Machine-learning estimates, not calculations

Crystal	Method	Remark	Ideal work of separation [J/m²]
P6/mmm MgB2(10-11) on R-3m Bi4Se3(0001)	estimated r²SCAN+rVV10	-	0.72
C2221 BaNb2O6(021) on F-43m ZnSe(100)	estimated r²SCAN+rVV10	-	0.54
I41/amd Mo2N(001) on P41212 Ti5Si4(001)	estimated r²SCAN+rVV10	-	3.67
Im-3m Mo(110) on R-3m TlSbTe2(0001)	estimated r²SCAN+rVV10	this method failed a lab check: work of separation	0.87